Predictions of a model fitted to DFT for materials that may not exist (not first-principles results)

| crystal | method | remark | ideal work of separation [J m-2] |
|---|---|---|---|
| rhodium (001) bonded to baddeleyite-structured zirconia (001) | ML-r2SCAN+rVV10 | this method failed a lab check | 1.84 |
| gallium (010) bonded to vanadium monoboride (101) | ML-r2SCAN+rVV10 | this method failed a lab check | 2.88 |